Neural-network predictions for real and hypothetical materials (not calculations)

MgV4Pt5 (P4/m) was studied in ML-PBEsol, where its B_0 equals 231 GPa.